crystal; symmetry; system; theory; formation energy [eV]
Li2CaHfZrN4; #148; neutral vacant nitrogen site, N-rich conditions; ML-r²SCAN; 4.1